Estimates for ideal, clean interfaces

When RuAl(111) with a WN(10-10) overlayer is calculated with ML-r²SCAN+rVV10, the work of separation is 3.29 J/m². When WSe2(0001) with a BaAg5(0001) overlayer is calculated with ML-r²SCAN+rVV10 (remark: this method failed a lab check: work of separation), the work of separation is 0.77 J/m². When ZrAl3(001) with an YCu5(10-10) overlayer is calculated with ML-r²SCAN+rVV10, the work of separation is 3 J/m². When Ama2 Sr2SnS4(010) on P-4m2 AlInP2(100) [zincblende (110)] is calculated with ML-r²SCAN+rVV10, the work of separation is 0.81 J/m². We ran ML-r²SCAN+rVV10 on GeSe(100) with a ScGe2(010) overlayer (remark: this method failed a lab check: work of separation) and found that its work of separation is 1.47 J/m². We ran ML-r²SCAN+rVV10 on BiOCl(001) with a Ti2AlC(0001) overlayer (remark: this method failed a lab check: work of separation) and found that its work of separation is 2 J/m². When Pnma Ni2Ge(100) on Fm-3m Rh(111) is calculated with ML-r²SCAN+rVV10, the work of separation is 3.61 J/m². When ilmenite-type CaSnO3(01-12) with a Pt2Si(112) overlayer is calculated with ML-r²SCAN+rVV10 (remark: this method failed a lab check: work of separation), the work of separation is 1.7 J/m². When SrAgP(0001) with a TiO2(101) [P42/mnm] overlayer is calculated with ML-r²SCAN+rVV10, the work of separation is 1.07 J/m². We ran ML-r²SCAN+rVV10 on ThGe(100) with a VRh3(100) overlayer and found that its work of separation is 3.64 J/m². When Nb2AlC(0001) with an AuSn4(010) overlayer is calculated with ML-r²SCAN+rVV10, the work of separation is 3.36 J/m². When P63/mmc Ti(0001) on Fd-3m MgSc2S4(110) is calculated with ML-r²SCAN+rVV10 (remark: this method failed a lab check: work of separation), the work of separation is 2.23 J/m². We ran ML-r²SCAN+rVV10 on P21/m ZrTe3(001) on R3m BaTiO3(11-20) (remark: this method failed a lab check: work of separation) and found that its work of separation is 0.44 J/m². We ran ML-r²SCAN+rVV10 on Pnma CuSbS2(001) on F-43m BeSe(111)A and found that its work of separation is 0.63 J/m². When NdRhO3(001) with a hexagonal Co(10-11) overlayer is calculated with ML-r²SCAN+rVV10 (remark: this method failed a lab check: work of separation), the work of separation is 2.89 J/m². When ZrB12(110) with an AuZn(100) overlayer is calculated with ML-r²SCAN+rVV10, the work of separation is 3.04 J/m². We ran ML-r²SCAN+rVV10 on CuAu(101) with a Pt2Ge(10-11) overlayer and found that its work of separation is 2.53 J/m². When Re(0001) on NiSi(011) (MnP structure) is calculated with ML-r²SCAN+rVV10 (remark: this method has passed no lab check, and failed one on pairs that react), the work of separation is 4.07 J/m². When V3Sb(100) with a Ta5Si3(211) overlayer is calculated with ML-r²SCAN+rVV10, the work of separation is 4.04 J/m². We ran ML-r²SCAN+rVV10 on NbAs2(20-1) with a ScSb(100) overlayer and found that its work of separation is 1.23 J/m². We ran ML-r²SCAN+rVV10 on VN(100) with a SrTl(110) overlayer and found that its work of separation is 1.28 J/m². When Zr5Si3(10-11) with a Ta(110) overlayer is calculated with ML-r²SCAN+rVV10, the work of separation is 3.71 J/m². When C2/m TaAs2(10-1) on C2/c Lu2SiO5(20-1) is calculated with ML-r²SCAN+rVV10 (remark: this method failed a lab check: work of separation), the work of separation is 0.93 J/m². We ran ML-r²SCAN+rVV10 on Mo(111) with a Ru(0001) overlayer and found that its work of separation is 4.97 J/m². When Pnma ZrGe(001) on Pm-3m BaNbO3(110) is calculated with ML-r²SCAN+rVV10, the work of separation is 1.25 J/m². We ran ML-r²SCAN+rVV10 on PrScO3(001) with a KMgF3(100) overlayer and found that its work of separation is 1.15 J/m². We ran ML-r²SCAN+rVV10 on MoP2(010) with a NbRu(101) overlayer and found that its work of separation is 3.09 J/m². We ran ML-r²SCAN+rVV10 on I-4 Ni3P(100) on I4/mmm TaNi2(001) and found that its work of separation is 4.55 J/m². When P21/m TaSe3(001) on P4/nmm ZrSiS(001) is calculated with ML-r²SCAN+rVV10, the work of separation is 0.32 J/m². We ran ML-r²SCAN+rVV10 on ThRh3(100) with a ZrMo2(100) overlayer and found that its work of separation is 5.6 J/m². When the Sb(0001)/rutile-structured IrO2(101) interface is calculated with ML-r²SCAN+rVV10 (remark: this method has passed no lab check, and failed one on pairs that react), the work of separation is 1.05 J/m². We ran ML-r²SCAN+rVV10 on the CuZn(110)/scheelite-structured PbWO4(101) interface (remark: this method failed a lab check: a work of adhesion's change between two substrates) and found that its work of separation is 0.54 J/m².